Estimates from a network trained on simulations for possibly hypothetical materials (not first-principles results)

When carbon on the oxygen site (C$_{\mathrm{O}}$) in O$_{9}$Si$_{4}$Zn in P321 is calculated with ML-r²SCAN with HSE06 band edges (remark: further charges may be stable), the charge-state transition level (-1/0) referenced to the VBM is 3.52 eV.
We ran ML-r²SCAN with HSE06 band edges on carbon on the nitrogen site (C$_{\mathrm{N}}$) in Ba$_{2}$HfN$_{5}$Re in Pnma (remark: further charges may be stable) and found that its charge-state transition level (-1/0) referenced to the VBM is 0.91 eV.
When tungsten on the niobium site (W$_{\mathrm{Nb}}$) in Ag$_{3}$NbS$_{2}$Se$_{2}$ in Cmm2 is calculated with ML-HSE06 (remark: further charges may be stable), the charge-state transition level (-1/0) referenced to the VBM is 2.14 eV.
When a nickel dopant on a tellurium site (Ni_Te) in Cs2HgGeTeO3 in Cm is calculated with ML-DD-RSH-CAM (remark: further charges may be stable), the charge-state transition level (-1/0) referenced to the VBM is 2.51 eV.